La₂Pt₃Si (Pmc2₁), neutral missing La atom (V_La), La-rich limit by ML-DFT-r2SCAN -> defect formation enthalpy ΔHf 3.8 eV
Sr₂CuO₂I (R-3m), neutral missing Sr atom (V_Sr), Sr-rich limit by ML-DFT-r2SCAN -> defect formation enthalpy ΔHf 7.3 eV
Gd2Cr3O12 (P-421m), neutral O vacancy, O-rich by ML-DFT-r2SCAN -> defect formation enthalpy ΔHf 3.2 eV
Ac₂Mg₂Cu₂AuZn (P-4m2), neutral missing Cu atom (V_Cu), Cu-rich limit by ML-DFT-r2SCAN -> defect formation enthalpy ΔHf 0.2 eV
KBC₄N₄ (I4₁/a), neutral missing N atom (V_N), N-rich limit by ML-DFT-r2SCAN -> defect formation enthalpy ΔHf 3.3 eV
Cs₁₄Rb₂Ag₁₄Sn₈Te₁₄S₁₇ (C2/c), neutral missing Sn atom (V_Sn), Sn-rich limit by ML-r2SCAN+rVV10 -> defect formation enthalpy ΔHf 2.2 eV
Sr₆Ti₃B₂Te₃O₂₁ (P1), neutral missing O atom (V_O), O-rich limit by ML-r2SCAN+U -> defect formation enthalpy ΔHf 2.9 eV
ZnIn3N4 (P-43m), neutral Zn vacancy, Zn-rich by ML-DFT-r2SCAN -> defect formation enthalpy ΔHf 4.1 eV